ML estimates for materials that may not exist.

With ML-r2SCAN+rVV10, we obtain for Sn₂P₂Se₆ (tin selenohypodiphosphate) (space group P2₁/c) (300 K) an isotopically pure lattice thermal conductivity of 0.48 W/(m K).

Calculations on YAgCr2O8 (space group I-4m2) with ML-r2SCAN yield a mean lattice thermal conductivity with one isotope of each element at 300 K by the Boltzmann equation in r2SCAN of 2.16 W/(m K).

With ML-r2SCAN, we obtain for CdIn2S4 (space group Fd-3m) (temperature: 300) a mean lattice thermal conductivity with one isotope of each element at 300 K by the Boltzmann equation in r2SCAN of 5.9 W/(m K).

Calculations on CuCaF₄ (space group P-31m) (300 K) with ML-r2SCAN yield an isotopically pure lattice thermal conductivity of 4.1 W/(m K).